Task: estimate the ML-r²SCAN+rVV10 result for RbScIn2I6 (space group R-3).
Answer: effective mass of a hole (m*_h) 1.7 m_e

Q: What does ML-r²SCAN+U give for CCo7O24P6 (space group P-1)?
A: The electron effective mass m* is 38 m_e.